Neural-network predictions for real and hypothetical materials

With ML-r2SCAN shifted to the HSE06 gap, we obtain for V2Mg2O7 in C2/c an optical anisotropy Δn in the long-wavelength limit of 0.082.
Calculations on Ti2CaBaO6 in P4/mmm with ML-r2SCAN shifted to the HSE06 gap yield an optical anisotropy Δn in the long-wavelength limit of 0.0029.